Calculated results with some random noise added

Q: What does approximate HSE06 give for a silicon divacancy in 4H-silicon carbide (remark: v_Si–v_Si(-1) can rearrange into a lower defect; the host may rearrange around v_Si–v_Si(-1); v_Si can rearrange into a lower defect)?
A: The binding energy (positive if they attract) (v_Si(-1) + v_Si(0) → v_Si–v_Si(-1)) is 0.47 eV.

Q: What does approximate HSE06 give for Sc on Al's site next to interstitial H in wurtzite AlN (P63mc)?
A: The binding energy (positive if they attract) (Fermi level at the conduction band's bottom) is 0.56 eV.

Q: What does approximate HSE06 give for a complex of Y substituting for La and Al substituting for La in hexagonal lanthanum oxide (#164)?
A: The binding energy (positive if they attract) (Al_La(-1) + Y_La(0) → Al_La–Y_La(-1)) is -0.22 eV.

Q: What does approximate HSE06 give for a complex of Si substituting for Al and N substituting for O in alpha-alumina (#167)?
A: The binding energy (positive if they attract) (N_O(0) + Si_Al(+1) → N_O–Si_Al(+1)) is 0.72 eV.

Task: estimate the approximate HSE06 result for a complex of C substituting for N and Al substituting for Si in sinoite (disilicon dinitride oxide).
Answer: binding energy (positive if they attract) (Al_Si(-1) + C_N(0) → Al_Si–C_N(-1)) -0.58 eV

Task: estimate the approximate HSE06 result for a complex of Se substituting for S and N substituting for S in molybdenite (molybdenum disulfide) (#194) (remark: N_S–Se_S(-1) has its parts in two layers).
Answer: binding energy (positive if they attract) (N_S(-1) + Se_S(0) → N_S–Se_S(-1)) -0.36 eV

Q: What does approximate HSE06 give for Cl on O's site next to a vacancy of Zr in monoclinic ZrO2 (P21/c) (remark: Cl_O–v_Zr(+1) can rearrange into a lower defect; the host may rearrange around Cl_O–v_Zr(+1); Cl_O–v_Zr can rearrange into a lower defect; the host may rearrange around Cl_O(+3); the host may rearrange around v_Zr(0); v_Zr can rearrange into a lower defect)?
A: The binding energy (positive if they attract) (Fermi level at the host's own trapped hole's level) is 1.38 eV.

Task: estimate the approximate HSE06 result for a complex of H at an interstitial site and Zr substituting for Y in C-type yttrium oxide.
Answer: binding energy (positive if they attract) (Fermi level at the host's own trapped hole's level) -0.3 eV

Task: estimate the approximate HSE06 result for Au on Si's site next to interstitial Mn in diamond cubic Si (Fd-3m).
Answer: binding energy (positive if they attract) (Au_Si(-1) + Mn_i(0) → Au_Si–Mn_i(-1)) 1.6 eV

Q: What does approximate HSE06 give for F on O's site next to Mg on Sc's site in cubic Sc2O3 (Ia-3)?
A: The binding energy (positive if they attract) (F_O(+1) + Mg_Sc(0) → F_O–Mg_Sc(+1)) is -0.06 eV.

Task: estimate the approximate HSE06 result for a complex of Be substituting for Ga and Be substituting for Ga in GaAs (gallium arsenide).
Answer: binding energy (positive if they attract) (Fermi level at the valence band's top) 0.04 eV

Task: estimate the approximate HSE06 result for a complex of a B vacancy and Al substituting for B in h-boron nitride (remark: Al_B–v_B(0) has rearranged away from the named sites; v_B can rearrange into a lower defect).
Answer: binding energy (positive if they attract) (Al_B(0) + v_B(0) → Al_B–v_B(0)) 2.81 eV

Q: What does approximate HSE06 give for a complex of Sn substituting for Ga and F substituting for O in monoclinic InGaZnO4 (IGZO) (#10) (atomically ordered alloy)?
A: The binding energy (positive if they attract) (between neutral defects) is -0.23 eV.

Q: What does approximate HSE06 give for a complex of N substituting for O and Hf substituting for Ge in alpha-quartz germanium dioxide?
A: The binding energy (positive if they attract) (Hf_Ge(0) + N_O(-1) → Hf_Ge–N_O(-1)) is -0.66 eV.

Task: estimate the approximate HSE06 result for a complex of Sb substituting for Si and Sb substituting for Si in zinc-blende SiGe (atomically ordered alloy).
Answer: binding energy (positive if they attract) (Fermi level at the valence band's top) -0.52 eV

Q: What does approximate HSE06 give for a complex of P on the In site and P on the In site in InP (indium phosphide)?
A: The binding energy (positive if they attract) (Fermi level at the conduction band's bottom) is 1.12 eV.

Q: What does approximate HSE06 give for Bi on Ge's site next to interstitial O in diamond-cubic Ge (Fd-3m) (remark: the host may rearrange around Bi_Ge–O_i(-1))?
A: The binding energy (positive if they attract) (Bi_Ge(+1) + O_i(0) + 2 e⁻ → Bi_Ge–O_i(-1)) is -0.22 eV.

Task: estimate the approximate HSE06 result for a complex of Si on the N site and B substituting for Si in beta-silicon nitride (remark: B_Si–Si_N(-2) can rearrange into a lower defect; B_Si–Si_N can rearrange into a lower defect).
Answer: binding energy (positive if they attract) (Fermi level at the conduction band's bottom) 0.58 eV

Q: What does approximate HSE06 give for a complex of an Al vacancy and N substituting for O in rhombohedral perovskite lanthanum aluminate?
A: The binding energy (positive if they attract) (between neutral defects) is 4.38 eV.

Task: estimate the approximate HSE06 result for a complex of Zr substituting for In and Mg substituting for In in bixbyite indium oxide (#206).
Answer: binding energy (positive if they attract) (between neutral defects) 2.04 eV

Q: What does approximate HSE06 give for a complex of an O vacancy and Mg substituting for Hf in ferroelectric orthorhombic hafnium oxide?
A: The binding energy (positive if they attract) (Mg_Hf(-2) + v_O(-2) → Mg_Hf–v_O(-4)) is -0.63 eV.

Task: estimate the approximate HSE06 result for a complex of Na substituting for Zn and Na substituting for Zn in ZnO (zinc oxide) (remark: a level of Na_Zn may be missing).
Answer: binding energy (positive if they attract) (Na_Zn(-1) + Na_Zn(-1) + h⁺ → Na_Zn–Na_Zn(-1)) 0.65 eV

Q: What does approximate HSE06 give for a S-vacancy complex in diamond (carbon)?
A: The binding energy (positive if they attract) (S_C(0) + v_C(-1) → S_C–v_C(-1)) is 9.37 eV.

Task: estimate the approximate HSE06 result for a complex of Y substituting for Zr and Y substituting for Zr in tetragonal ZrSiO4 (zirconium silicate) (#141).
Answer: binding energy (positive if they attract) (Y_Zr(-1) + Y_Zr(-1) → Y_Zr–Y_Zr(-2)) -0.38 eV